Surrogate-model predictions

- InGaZnO4 (P2/m), complex of one Re atom in place of a host Zn atom and one Li atom in place of a host In atom at nearest-neighbour separation, an ordered alloy: ML-HSE06 (remark: shallow levels aren't counted) +3/+2 level relative to the VBM 0.33 eV
- zinc-blende BAs, 1NN complex of H at an interstitial site with the C interstitial: ML-predicted HSE06 (remark: shallow levels aren't counted) +1/0 thermodynamic level (from VBM) 0.83 eV
- sinoite (Si2N2O), Sb_Si substitution beside N in place of one O atom: ML-HSE06 (remark: shallow levels aren't counted) transition level above valence band (+1/0) 0.69 eV
- zinc-blende InP, C at a site normally held by P next to Cu on the In sublattice: ML-HSE06 (remark: shallow levels aren't counted) +2/0 level, VBM-referenced 0.11 eV